Q: What does ML-r2SCAN give for Y2Fe8Si5Ni3Pt2 in I-4m2?
A: The Young's modulus is 192 GPa.

Q: What does ML-r2SCAN give for Al18Ga3Ir5Rh10 in P3m1?
A: The mean sound speed is 3.51 km/s.

Task: estimate the ML-r2SCAN result for BaSrY2S5 in P4/mmm.
Answer: cohesive energy 5.31 eV/atom

Task: estimate the ML-r2SCAN result for LaNi3In2 in P-62m.
Answer: mean interband ε2 from 800 to 2500 nm 38.7

Task: estimate the ML-r2SCAN result for Sr4NiYCu4Nb2O14 in C2.
Answer: largest spin moment within a sphere 1.48 μB

Q: What does ML-r2SCAN give for La2AuSn in P-6m2?
A: The highest plasma frequency is 2.72 eV.

Q: What does ML-r2SCAN give for Y2CsAg16 in R3m?
A: The states at Fermi level is 0.462 per eV per atom.

Task: estimate the ML-r2SCAN+rVV10 result for amorphous Ge5Se86Te9 (remark: a learned potential made the glass).
Answer: mean coordination 2.1

Q: What does ML-r2SCAN give for Ni2TaAu(100) in Fm-3m?
A: The tensile surface stress averaged over directions is 2.47 N/m.

Q: What does ML-r2SCAN+rVV10 give for RbSnP2S7 in C2?
A: The hydrostatic bulk modulus is 17 GPa.

Task: estimate the ML-r2SCAN+rVV10 result for Tl2Te5 in C2/m.
Answer: hydrostatic bulk modulus 22 GPa

Task: estimate the ML-r2SCAN+rVV10 result for C12H14N2O7S in P-1.
Answer: distance to the next conduction band 0.12 eV